Values estimated by a neural network for possibly hypothetical materials:

Crystal & Space group & System & Functional & Remark & Result \\
\hline
Gd$_{3}$ScO$_{6}$ & R$\bar{3}$, No. 148 & (21$\bar{3}$4) slab & ML-r2SCAN+rVV10 & - & ionization potential (IP) 4.6 eV \\
PdGa(100) (P2$_{1}$3)/CsAu(110) (Pm$\bar{3}$m) & - & - & ML-r2SCAN+rVV10 with HSE06 band edges & this method failed a lab check & electron barrier height 0.2 eV \\
La$_{0.5}$Bi$_{0.5}$Al$_{0.75}$In$_{0.25}$O$_{3}$/YScO$_{3}$ heterojunction, pseudomorphic on SrSnO$_{3}$(001) & - & - & an ML model of a dielectric-dependent hybrid with spin–orbit coupling & this method failed a lab check & electron barrier from the first layer into the second layer 2.1 eV \\
Ca4Au5Si2 & P2/m & - & ML-DFT-r2SCAN & - & predicted energy band gap 0.0 eV \\
amorphous Y77Zr23 oxide & - & - & ML-r2SCAN+rVV10 & a learned potential made the glass & density 5.2 g/cm3 \\
Rb$_{2}$TiSi$_{3}$O$_{9}$ & P6$_{3}$/m, No. 176 & - & ML-r2SCAN+rVV10 & - & electron effective mass 5 m₀ \\
Sc$_{5}$Si$_{9}$ & Amm2, No. 38 & V$_{\mathrm{Si}}^{×}$, Si-rich chemical potentials & ML-DFT-r2SCAN & - & energy of formation 0.3 eV \\
Ca$_{14}$As$_{5}$Br$_{10}$F$_{3}$ & P422, No. 89 & - & ML-DFT-HSE06 & - & predicted energy band gap 2.4 eV \\
Zn(0001) on SrF2(111) (fluorite structure) & - & - & ML-r2SCAN+rVV10 & this method failed a lab check & ideal work of separation 0.4 J/m^2 \\
Ba$_{2}$Sr$_{2}$Hf$_{3}$Ti$_{3}$O$_{16}$ & P$\bar{3}$, No. 147 & - & ML-DFT-r2SCAN & - & effective mass (holes) 2.8 m₀ \\
Y$_{3}$Al$_{5}$ZnCu$_{13}$ & P$\bar{3}$, No. 147 & - & ML-DFT-r2SCAN & - & predicted energy band gap 0.0 eV \\
YMnAlSi2 & P-3m1 & - & ML-DFT-PBEsol & - & room-temperature resistivity 50 uOhm cm \\